Approximate values: calculated results with some random noise added.

Note on a substitutional In impurity (Ge or Si site) at the Ge-on-Si(001) interface (2D concentration of 1.69×10¹⁴ atoms per cm²): site energy w.r.t. the main interface site (substitutional, bulk-like Si) with approximate HSE06 hybrid DFT is 0.62 eV.
Modelling the F–vacancy pair moving on the N sublattice in wurtzite GaN (P63mc, charge state +3) (remark: The guest and the vacancy have formal charges of one sign, so they may repel, and be kept together only by the definition) with approximate HSE06 hybrid DFT, one finds that the Em in the (0 0 1) plane is 3.36 eV.
For reference, the approximate HSE06 hybrid DFT metastable (0/-) thermodynamic transition level below the conduction band edge for Ga on Al's site next to interstitial Cu in alpha-Al2O3 (R-3c) (remark: the host may rearrange around Ga_Al–Cu_i(-1)) is 1.53 eV.
Result for strontium in aluminum at 500 K, approximate r2SCAN meta-GGA level, ΔG_seg at grain boundaries: -1.6 eV.
We consider a defect pair of Fe on the Ga site and In on the Ga site in alpha-GaN, for which the approximate HSE06 hybrid DFT (+/0) thermodynamic transition level above the valence band edge is 0.08 eV.
Result for Cu in Pd at 750 K, approximate r2SCAN meta-GGA level, E_seg,min: about -0.37 eV.
Based on approximate HSE06 hybrid DFT, the association energy (positive if bound) for neutral defects for a defect pair of Fe on the Ga site and Sn on the Ga site in beta-Ga2O3 (C2/m) is estimated at about 1.17 eV.
Within the approximate r2SCAN meta-GGA approximation, the energy of the highest-lying transition state in which the impurity atom moves for the Sn–vacancy pair moving on the Ga sublattice in zincblende GaAs (F-43m, charge state -2) takes the value 1.4 eV.
Checked the approximate HSE06 with spin–orbit coupling (Ansatz) electron SBH shift for a-Ti0.33Si0.67/Si interface model 3 with B_Si in plane 3 (site 2, 4 Si in the first shell) and got 0.70 eV.
The table lists the approximate r2SCAN meta-GGA association energy (positive if bound) for C_O^{2-} + Va_O^{-} → (C_O–Va_O)^{3-} for C on O's site next to a vacancy of O in alpha-Al2O3 (R-3c) (remark: the host may rearrange around C_O–v_O(-3); a lower state of C_O–v_O(-3) may be missing) as about 0.87 eV.
The approximate r2SCAN meta-GGA data give the unrelaxed work of adhesion for Al3Pt on amorphous HfO2 (remark: a learned potential made the glass) as 2.1 J/m^2.
For interstitial Ge diffusion in zincblende ZnSe (F-43m, charge state +2), the ΔEm for 3D migration at the approximate r2SCAN meta-GGA level of theory is 0.33 eV.
The entry for cubic K2O(111) covered by stannite-type Ag2ZnSnS4(001) records the approximate r²SCAN+rVV10 ideal work of separation as 0.56 J/m^2.
According to approximate HSE06 hybrid DFT, the association energy (positive if bound) for neutral defects for a defect pair of Al on the Ga site and C on the O site in beta-Ga2O3 (C2/m) equals about 0.1 eV.
Result for interstitial Hf diffusion in wurtzite GaN (P63mc, charge state +4) (remark: In r2SCAN a form with the displaced host atom further from the guest, or the host further rearranged, lies up to 0.2 eV below the lowest compact form), approximate HSE06 hybrid DFT level, Em in the (0 0 1) plane: 1.56 eV.
Approximate r2SCAN meta-GGA shift in band alignment of Si0.75Ge0.25 with respect to silicon for carbon occupying Ge or Si lattice sites at the interface of Si0.75Ge0.25 on (110)-oriented silicon (2D concentration of 1.19×10¹⁴ atoms per cm²) (remark: the alloy is an ordered stand-in): about 0.0 eV.
